Learned estimates of DFT results for materials that may not exist (not calculations)

formula, functional, remark, work of separation [J/m²]
Pm-3m SrTl(100) on Pnnm FeP2(010), ML-r²SCAN+rVV10, this method failed a lab check, 1.84
TaBO4 (100)/ZnGa2O4 (100) stack, ML-r²SCAN+rVV10, this method failed a lab check, 2.53
SrZrN2 (10-14)/InSe (0001) [P-6m2] stack, ML-r²SCAN+rVV10, this method failed a lab check, 0.47
BaO (100)/DyNiSb (110) stack, ML-r²SCAN+rVV10, this method failed a lab check, 1.02
PtCoO2 (0001)/La2SiO5 (10-1) stack, ML-r²SCAN+rVV10, this method failed a lab check, 1.93
Pt3Ge (101)/Pt3Si (10-1) stack, ML-r²SCAN+rVV10, this method failed a lab check, 3.33
Zr3O (0001)/Ca2Ta2O7 (110) stack, ML-r²SCAN+rVV10, this method failed a lab check, 1.79
Al (110)/Ta2B (101) stack, ML-r²SCAN+rVV10, this method failed a lab check, 3.87
Zr (10-10)/AlInP2 (100) [zincblende (110)] stack, ML-r²SCAN+rVV10, this method failed a lab check, 2.91
NiB (010)/CaCN2 (01-12) stack, ML-r²SCAN+rVV10, this method failed a lab check, 0.75
SrBiO3 (10-1)/CdF2 (110) stack, ML-r²SCAN+rVV10, this method failed a lab check, 1.37
"TaO2 (100)/SrTiO3 (110) stack, coincidence cell 2", ML-r²SCAN+rVV10, this method failed a lab check, 2.01
GeSe (100)/ZnO (10-10) stack, ML-r²SCAN+rVV10, this method failed a lab check, 0.76
Fm-3m Pt(110) on R-3 NiTiO3(10-11), ML-r²SCAN+rVV10, this method failed a lab check, 1.71
R-3c LaAlO3(0001) on R3m Sb2TeSe2(0001), ML-r²SCAN+rVV10, this method failed a lab check, 0.34
Fm-3m BaO(100) on C2/m AlNbO4(001), ML-r²SCAN+rVV10, this method failed a lab check, 0.83
AgTcO4 (112)/SnO2 (100) stack, ML-r²SCAN+rVV10, this method failed a lab check, 0.83
La2O2Te (103)/CdCN2 (01-12) stack, ML-r²SCAN+rVV10, this method failed a lab check, 0.78
P21/m Zn3Mo2O9(10-2) on P21/c La2SiO5(100), ML-r²SCAN+rVV10, this method failed a lab check, 1.05
Fm-3m YP(100) on Cmcm FeAl6(111), ML-r²SCAN+rVV10, this method failed a lab check, 1.46
LaMg3 (100)/PbF2 (111) stack, ML-r²SCAN+rVV10, this method failed a lab check, 1.51
Fm-3m Fe3Al(111) on Fd-3m LaRh2(111), ML-r²SCAN+rVV10, this method failed a lab check, 3.83
"I41/amd Sn(110) on R-3c TeO3(01-12), fit 4", ML-r²SCAN+rVV10, this method failed a lab check, 3.40
P63/mcm Hf5Al3N(10-10) on Amm2 BaTiO3(010), ML-r²SCAN+rVV10, this method failed a lab check, 1.97